Output of a DFT surrogate for materials that may not exist (not calculations):

compound & space group & system & theory & remark & result \\
\hline
Be$_{12}$Mg$_{3}$Se$_{4}$Te$_{12}$Zn & I$\bar{4}$2m & Br atom occupying a Te lattice site (Br$_{\mathrm{Te}}$), at the chemical potential limit most favorable to the defect & ML-r2SCAN+rVV10 with HSE06 band edges & further charges may be stable & formation energy with Fermi level in mid gap 0.82 eV \\
LaPd on amorphous SiO2 & - & - & ML-DFT (r2SCAN) & a learned potential made the glass; this method failed a lab check & effective work function 3.09 eV \\